Surrogate-model predictions

{"formula": "baddeleyite-type HfO2", "case": "Lu substituting for Hf neighboring Na substituting for Hf (LuHf–NaHf)", "xc": "ML-HSE", "Eb ((Lu_Hf-Na_Hf)^{1+} from Lu_Hf^{0} + Na_Hf^{1+}, > 0 is attractive) [eV]": 0.65}